ML estimates for materials that may not exist

At the ML-r2SCAN level, Co6TeAs2S9 [R3] shows a shear modulus of 68 GPa. At the ML-r2SCAN level, La$_{11}$Hf$_{11}$Ga$_{10}$Ge$_{10}$ [Pmc2$_1$] shows a shear modulus of 55 GPa.